Machine-learning estimates for possibly hypothetical materials.

With ML-r2SCAN+rVV10, we obtain for triclinic Cs4K2Ge3PdPb3 (P-1, No. 2) a hole effective mass of 1.60 m_e.

With ML-r2SCAN+rVV10, we obtain for monoclinic thallium gallium diselenide (TlGaSe2) (C2/m, No. 12) a hole effective mass of 0.56 m_e.

Calculations on monoclinic GeOF2 (P2_1/c, No. 14) with ML-r2SCAN+rVV10 yield a hole effective mass of 10.2 m_e.

Calculations on SiAg8Ge3Te3Se9 (C2) with ML-r2SCAN+rVV10 yield a hole effective mass of 1.01 m_e.

Calculations on Sr7GeIr2O12 (R32) with ML-r2SCAN yield a hole effective mass of 5.7 m_e.

With ML-r2SCAN+rVV10, we obtain for orthorhombic Rb2LiGaGe3Se9 (Pmc2_1, No. 26) a hole effective mass of 2.04 m_e.

With ML-r2SCAN+U+rVV10, we obtain for TbCrGeO5 (Pbam) a hole effective mass of 6.7 m_e.

With ML-r2SCAN, we obtain for cubic BaAg4Cu3F12 (Im-3, No. 204) a hole effective mass of 4.0 m_e.

With ML-r2SCAN, we obtain for pyrochlore erbium ruthenate a hole effective mass of 2.13 m_e.

Calculations on monoclinic Zn3Ni4Ta2O12 (C2/c, No. 15) with ML-r2SCAN+U yield a hole effective mass of 3.3 m_e.

Calculations on KSr2AcS4 (P2/m) with ML-r2SCAN+rVV10 yield a hole effective mass of 1.33 m_e.

With ML-r2SCAN+rVV10, we obtain for SrZr(PO4)2 (P-1) a hole effective mass of 5.8 m_e.

Calculations on tetragonal Mn2SiO3 (I4/mcm, No. 140) with ML-r2SCAN, averaged at 300 K, over all directions yield an average effective mass of holes of 1.77 m_e.

Calculations on C14H24Cu2O18 (Cmmm) with ML-r2SCAN+rVV10 yield a hole effective mass of 9.6 m_e.

With ML-r2SCAN+rVV10, we obtain for triclinic Cd(H2SbO3)2·H2O (P-1, No. 2) a hole effective mass of 3.14 m_e.

Calculations on BeV2O6 (C2/m) with ML-r2SCAN yield a hole effective mass of 3.21 m_e.

With ML-HSE06 with spin-orbit coupling where it matters, averaged at 300 K, we obtain for cubic Ac2Sn2O7 (Fd-3m, No. 227) (carriers: holes) an average hole effective mass (HSE06) of 1.87 m_e.

With ML-r2SCAN+rVV10, averaged at 300 K, we obtain for Ca(OH)Cl (P63mc) an average effective mass of holes of 3.15 m_e.

Calculations on triclinic Ho12Ge5Se28 (P1, No. 1) with an ML model of a calculation of effective masses (r2SCAN on HSE06's structure, without spin-orbit coupling) yield an average effective mass of holes of 2.16 m_e.

Calculations on cubic Rb2MoCl6 (P-43m, No. 215) with ML-r2SCAN+U+rVV10 yield a hole effective mass of 4.1 m_e.

Calculations on orthorhombic NiSb2O(PO4)2 (P2_12_12_1, No. 19) with ML-r2SCAN yield a hole effective mass of 4.9 m_e.

With ML-r2SCAN+rVV10, we obtain for monoclinic C6H4Cl2N2NiO (P2/c, No. 13) a hole effective mass of 3.6 m_e.

Calculations on Cd3B7O13Cl (R3c) with ML-r2SCAN yield a hole effective mass of 9.4 m_e.

Calculations on orthorhombic RuTaO2(TeO3)2 (Pbca, No. 61) with ML-r2SCAN yield a hole effective mass of 8.0 m_e.

With ML-r2SCAN+U, we obtain for tetragonal VNF3 (P4_1, No. 76) a hole effective mass of 22.8 m_e.

Calculations on CsRb2InI4 (P2/m) with ML-r2SCAN+rVV10 yield a hole effective mass of 3.8 m_e.

With ML-r2SCAN+U, we obtain for monoclinic AuU(VO4)2 (C2/m, No. 12) a hole effective mass of 7.7 m_e.

Calculations on orthorhombic CsSmCdS3 (Cmcm, No. 63) with ML-r2SCAN yield a hole effective mass of 1.29 m_e.

With ML-r2SCAN+rVV10, we obtain for C10H12O4Pt2 (P-4m2) a hole effective mass of 2.65 m_e.

Calculations on orthorhombic SrAc2Cl8 (Immm, No. 71) with ML-r2SCAN yield a hole effective mass of 2.02 m_e.

Calculations on Rb4HI2Cl (P2/m) with ML-r2SCAN+rVV10 yield a hole effective mass of 10.1 m_e.

With ML-r2SCAN+rVV10, we obtain for triclinic NbS2BrCl (P-1, No. 2) a hole effective mass of 3.22 m_e.